A fitted model's guesses for materials that may not exist (not calculations):

| Formula | Symmetry | Theory | Result |
|---|---|---|---|
| Sn7Ir3Sr | R-3c | ML-DFT (r2SCAN) | reflectivity (550 nm) 51.9 % |
| Pnma LaFeO3(001) on P42/mnm Bi2MgO6(110) | - | ML-r2SCAN+rVV10 with HSE06 band edges | barrier height for electrons going from Bi2MgO6 to LaFeO3 3.20 eV |